Nb2NiRuSn2 in I-42d, Sb on Sn's site, in the growth that favours it most; ML-r²SCAN with HSE06 band edges (remark: further charges may be stable); formation energy E_f of the defect with charge 0 for a Fermi level at the top of the valence band 0.14 eV